# Neural-network predictions for real and hypothetical materials (not first-principles results)

With ML-r2SCAN with HSE06 band edges, we obtain for La on Sr's site in Ba2SrO3 (Immm) (in the growth that favours it most) (remark: further charges may be stable) a ΔE_f(q = +1) with the Fermi energy at the VBM of -3.54 eV.